These calculated values have been blurred a little, so none is exact

{"compound": "monoclinic HfO2", "space_group": "P21/c", "system": "Ca on the Hf sublattice with a single W atom replacing Hf as its nearest neighbour", "method": "approximate HSE06", "remark": "the host may rearrange around Ca_Hf–W_Hf(+3); the host may rearrange around Ca_Hf(0)", "binding energy (positive if they attract) (Ca_Hf(0) + W_Hf(+2) + h⁺ → Ca_Hf–W_Hf(+3)) [eV]": 0.4}
{"compound": "Si2N2O", "space_group": "Cmc21", "system": "nearest-neighbour configuration of a single H interstitial and a vacancy on the O sublattice", "method": "approximate HSE06", "remark": "the atom fills the vacancy", "transition level above valence band (+1/-1) [eV]": 3.26}
{"compound": "zinc-blende SiC", "system": "Al_Si-B_C pair", "method": "approximate HSE06", "remark": "Al_Si(0) may not be converged", "binding energy of the complex formed via Al_Si(0) + B_C(0) → Al_Si–B_C(0) [eV]": 1.14}
{"compound": "wurtzite AlN", "space_group": "P63mc", "system": "Be_Al-Zr_Al complex", "method": "approximate HSE06", "stabilization energy of the pair in Be_Al(0) + Zr_Al(+1) → Be_Al–Zr_Al(+1) [eV]": -0.01}
{"compound": "cubic Y2O3", "system": "first-neighbour pair formed by the F_O substitutional defect and interstitial H", "method": "approximate HSE06", "energy released by the reaction F_O(-1) + H_i(-1) → F_O–H_i(-2) [eV]": 0.05}
{"compound": "zinc-blende GaAs", "system": "substitutional Te on the As sublattice beside Si on the As site", "method": "approximate HSE06", "binding energy (positive if they attract) (between neutral defects) [eV]": 1.4}
{"compound": "monoclinic ZrO2", "space_group": "P21/c", "system": "Ga_Zr-Ti_Zr pair", "method": "approximate HSE06", "-1/-2 level relative to the VBM [eV]": 4.03}
{"compound": "β-Ga2O3", "space_group": "C2/m", "system": "Ca_Ga-F_O complex", "method": "approximate HSE06", "binding energy (positive if they attract) (Ca_Ga(-1) + F_O(+1) → Ca_Ga–F_O(0)) [eV]": 1.25}
{"compound": "bixbyite Sc2O3", "system": "F occupying one O site next to interstitial H", "method": "approximate HSE06", "0/-1 ionization level above the VBM [eV]": 5.43}
{"compound": "Si-I", "system": "interstitial silicon beside phosphorus at a silicon site", "method": "approximate HSE06", "remark": "P_Si–Si_i(0) has rearranged away from the named sites", "binding energy for E_F pinned at mid-gap [eV]": 0.66}
{"compound": "bulk 2H-WS2", "system": "Ta_W substitutional defect and the H_i defect on neighbouring sites", "method": "approximate HSE06", "binding energy with pair and constituents neutral [eV]": 1.36}
{"compound": "bulk 2H-MoS2", "system": "first-neighbour pair formed by substitutional P on the S site and an empty Mo lattice site", "method": "approximate HSE06", "remark": "P_S–v_Mo(-1) can rearrange into a lower defect; P_S–v_Mo can rearrange into a lower defect", "binding energy (positive if they attract) (P_S(-1) + v_Mo(0) → P_S–v_Mo(-1)) [eV]": 1.54}
{"compound": "α-quartz SiO2", "system": "S occupying one O site directly beside Mg on the Si sublattice", "method": "approximate HSE06", "remark": "Mg_Si–S_O(+3) has rearranged away from the named sites; Mg_Si–S_O(+3) may not be converged; the host may rearrange around Mg_Si–S_O(+3)", "position of the +3/+2 level above the VBM [eV]": 0.35}
{"compound": "zircon-type HfSiO4", "system": "complex of substitutional F on the O sublattice and N in place of one O atom", "method": "approximate HSE06", "remark": "F_O–N_O(+5) may not be converged; the host may rearrange around F_O–N_O(+5)", "pair binding energy (F_O(+1) + N_O(+4) → F_O–N_O(+5)) [eV]": -1.57}
{"compound": "anatase TiO2", "space_group": "I41/amd", "system": "complex of Al at a Ti site and a F atom occupying an O site", "method": "approximate HSE06", "binding energy (positive if they attract) (between neutral defects) [eV]": 3.23}
{"compound": "corundum (Al2O3)", "system": "Cl atom occupying an O site paired with a H interstitial", "method": "approximate HSE06", "remark": "a lower state of Cl_O–H_i(+3) may be missing", "binding energy for Cl_O(+1) + H_i(+1) + h⁺ → Cl_O–H_i(+3) [eV]": 0.41}
{"compound": "ZnSe", "space_group": "F-43m", "system": "diffusing Ni interstitials [+1], zinc-blende, unpaired electrons: 1", "method": "approximate r2SCAN", "remark": "The search reached its limit of time before it had tried every likely hop, so a lower path is likelier than usual", "migration enthalpy (in all three dimensions) [eV]": 0.37}
{"compound": "InGaZnO4", "space_group": "P2/m", "system": "F on O's site next to Si on Ga's site, an ordered alloy", "method": "approximate HSE06", "complex binding energy, F_O(+1) + Si_Ga(+1) → F_O–Si_Ga(+2) [eV]": -0.4}
{"compound": "zinc-blende InP", "system": "Cd on In's site next to Zn on In's site", "method": "approximate HSE06", "remark": "Cd_In–Zn_In(-1) may not be converged", "E(-1/-2) − E_VBM [eV]": 0.62}
{"compound": "wurtzite BeO", "system": "B_Be-F_O complex", "method": "approximate HSE06", "remark": "B_Be–F_O can rearrange into a lower defect", "transition level above valence band (0/-1) [eV]": 7.24}
{"compound": "Si3N4", "space_group": "P63/m", "system": "Zn atom at an interstitial site in the 0 charge state, β-phase", "method": "approximate r2SCAN", "hopping barrier for long-range diffusion (along [0 0 1]) [eV]": 0.02}
{"compound": "cubic diamond (C)", "system": "S in place of one C atom beside substitutional P on the C sublattice", "method": "approximate HSE06", "binding energy associated with P_C(+1) + S_C(+1) → P_C–S_C(+2) [eV]": -1.95}
{"compound": "SnO", "system": "Zr on interstitial sites, q = +2, tetragonal", "method": "approximate r2SCAN", "remark": "In r2SCAN a form with the displaced host atom further from the guest, or the host further rearranged, lies up to 0.6 eV below the lowest compact form; The lowest form's or the saddle's largest moves, in the smaller cell and then in HSE06, add up to over 0.8 Å, so HSE06's value is less sure", "energy barrier for diffusion (excluding formation) (within the (0 0 1) plane) [eV]": 1.78}
{"compound": "rutile SnO2", "space_group": "P42/mnm", "system": "N_O substitutional defect immediately neighbouring Zn at a site normally held by Sn", "method": "approximate HSE06", "remark": "N_O(+4) may not be converged; the host may rearrange around N_O(+4)", "binding energy for N_O(+4) + Zn_Sn(-1) → N_O–Zn_Sn(+3) [eV]": 5.92}